compound	space group	method	result
Dy2Ru2O7	Fd-3m	ML-r2SCAN	distance to the next valence band of its spin 0.014 eV
DyBi2O4Br	P4/mmm	ML-r2SCAN	birefringence 0.161
NiSiS3	C2/m	ML-r2SCAN+rVV10	hydrostatic bulk modulus 20 GPa
CaZnTi2O6	C2/c	ML-r2SCAN	r2SCAN gap without the coupling 3.85 eV